Estimates, from a fitted model

# ML-estimated direct band-gap energy [electron volts]; ML-estimated formation enthalpy [eV/atom]; ML-estimated mean atomic volume [Å³]; ML-estimated Debye temperature θ_D [kelvin]
Zn3Lu3As2P3 1.31 -1.00 20.6 292
GdBiTeI4 1.50 -0.97 40.4 120
Eu3Ge2Li2Sc2Se11 1.53 -1.52 24.7 218
Sn2Ag2Sr3Se8 1.81 -1.13 26.8 197
Na2.76K0.24Sb 1.31 -0.54 29.5 253
Te0.94Sb0.06 (R-3m, no. 166) 0.43 0.01 33.3 150
Al0.25Ga1.75O3 5.33 -2.40 10.39 580
PbCuErSe3 1.71 -1.09 24.0 193
Er2SrSe4 (Pnma, no. 62) 2.46 -2.18 27.0 230
Ge0.94Sn0.06S 1.54 -0.35 21.3 263
Al0.7In0.3N (P63mc, no. 186) 3.98 -1.13 11.78 656
Al1.6B0.4O3 7.48 -3.31 10.70 783
RbGe2Bi2I6Br5 1.86 -0.67 37.5 114
Sn0.8973Ge0.0997Se 0.93 -0.42 26.7 189
Pt3Rb2Se4 1.68 -0.72 27.2 119
BaRbSbS4 3.00 -1.22 30.2 172
RbNb2KS4 1.43 -1.38 20.7 350
Si0.0446Ge0.945Sn0.009Pb0.0014 0.86 -0.01 22.7 356
NbSmSr2O6 4.75 -3.37 14.44 428
BaKAsS4 3.03 -1.21 28.0 196
Sn2Eu3Li2S8 1.95 -1.55 23.4 251
SnIn2S 0.64 -0.30 29.3 196
LiNd3GeS7 2.86 -1.83 21.5 298
Yb0.8Ga0.2Fe2O4 1.44 -2.23 11.97 427